Surrogate-model predictions

ML-predicted HSE06 predicts that C substituting for O with the Li interstitial as its nearest neighbour in bixbyite In2O3 (remark: shallow levels aren't counted) has a ε(+7/+5) − E_V of 1.1 eV. ML-HSE06 predicts that one Y atom in place of a host Al atom paired with substitutional P on the O site at nearest-neighbour distance in α-Al2O3 (remark: shallow levels aren't counted) has a 0/-1 charge-state transition energy above the VBM of 3.85 eV. surrogate HSE06 predicts that Fe migration by the interstitial mechanism in GeO2 [P42/mnm] (rutile, charge +2) has a kinetic barrier to long-range diffusion of 0.8 eV. surrogate HSE06 predicts that Zn on Si's site next to interstitial N in Si-I has a reaction energy gain for Zn_Si(0) + N_i(+1) → Zn_Si–N_i(+1) of 1.51 eV. surrogate HSE06 gives Ba substituting for Hf paired with a Ni_i interstitial in monoclinic HfO2 [P21/c] an equilibrium binding energy at mid-gap of 0.92 eV. surrogate HSE06 gives substitutional P on the Ga site next to a single Li interstitial in zinc-blende GaAs a neutral complex dissociation energy of 0.39 eV. estimated HSE06 gives Zn in place of one Si atom next to a F interstitial in 4H-SiC a binding energy, neutral complex from neutral partners of 2.9 eV. ML-estimated HSE06 predicts that a complex of P occupying one Si site and the Ba-on-Si substitution at nearest-neighbour separation in sinoite (Si2N2O) has a binding energy for Ba_Si(+1) + P_Si(+1) → Ba_Si–P_Si(+2) of 0.32 eV. surrogate HSE06 predicts that a complex of interstitial N and substitutional Ca on the Ga site at nearest-neighbour separation in beta-Ga2O3 (remark: shallow levels aren't counted) has a +1/0 ionization level above the VBM of 1.78 eV. ML-estimated HSE06 gives a single Sc atom replacing Si next to the Sc-on-Si substitution in alpha-quartz SiO2 (remark: shallow levels aren't counted) a +1/0 thermodynamic level (from VBM) of 0.73 eV. ML-predicted HSE06 predicts that Zn replacing a Ge atom paired with a H interstitial in diamond-cubic Ge [Fd-3m] has a defect-pair binding energy for Zn_Ge(-2) + H_i(+1) → Zn_Ge–H_i(-1) of 1.1 eV. estimated HSE06 predicts that a vacant Zn site and a single K atom replacing Ga on neighbouring sites in crystalline InGaZnO4, with Ga and Zn ordered in rows has a binding energy in the neutral charge state of 2.52 eV. ML-predicted HSE06 gives As on Zn's site next to a vacancy of Zn in wurtzite ZnO a binding energy of the neutral pair of 4.37 eV. ML-HSE06 predicts that the N_i-Na_i complex in rutile TiO2 [P42/mnm] has a binding energy of the pair in charge state +2 of 0.13 eV. ML-predicted HSE06 gives the 1NN complex of the I-on-N substitution with Zn substituting for Ga in wurtzite GaN a binding energy (positive if they attract) (I_N(+2) + Zn_Ga(-1) → I_N–Zn_Ga(+1)) of 1.6 eV. ML-predicted HSE06 gives the Cu interstitial and As substituting for C side by side in C [Fd-3m] a binding energy of the complex formed via As_C(+1) + Cu_i(-1) → As_C–Cu_i(0) of 2.1 eV. ML-r2SCAN predicts that Bi migration by the vacancy mechanism in NiSi [Pnma] (orthorhombic, on Si's site, paired with a vacancy of Si) has a migration barrier of 2.11 eV. ML-HSE06 predicts that the N_i defect in the first coordination shell of the H_i defect in rock-salt MgO (remark: shallow levels aren't counted) has a CBM-referenced depth of ε(0/-2) of 0.63 eV. estimated HSE06 gives the Co_i defect directly beside one B atom in place of a host Ga atom in 3C-GaP a charge-conserving binding energy for B_Ga(0) + Co_i(-1) → B_Ga–Co_i(-1) of 0.36 eV. ML-HSE06 predicts that the complex formed by the vanadium interstitial and C on the O site in cubic Y2O3 has an E_bind for C_O⁰ + vanadium_i²⁺ -> (C_O-vanadium_i)²⁺ (positive = bound) of 1.79 eV. surrogate HSE06 gives Sr occupying one Al site as a nearest neighbour of As occupying one Al site in wurtzite AlN a binding energy of the pair in charge state -3 of -0.33 eV. ML-r2SCAN predicts that Nb_Si + V_Si complex in C54 TiSi2 has a diffusion barrier of 1.79 eV. ML-estimated r2SCAN predicts that Sb_int, q = +3 in ZrO2 (monoclinic) has a migration barrier of 2.22 eV. estimated HSE06 predicts that a nearest-neighbor pair of a Sr_W substitution and an O atom occupying a S site in bulk 2H-WS2 has a binding energy evaluated at the conduction band's bottom of 0.95 eV. ML-predicted HSE06 predicts that C on the Se sublattice directly beside I on the Se sublattice in zinc-blende ZnSe (remark: shallow levels aren't counted) has a transition level above valence band (+1/0) of 0.31 eV. ML-HSE06 gives the nearest-neighbour configuration of K at an interstitial site and the Li interstitial in zinc-blende SiGe (an ordered alloy) (remark: shallow levels aren't counted) a transition level above valence band (+2/0) of 0.94 eV. ML-predicted HSE06 predicts that a Hf_B substitution paired with substitutional Zn on the B sublattice in bulk hexagonal BN (remark: shallow levels aren't counted) has a transition level for -1/-2 relative to the VBM of 5.11 eV.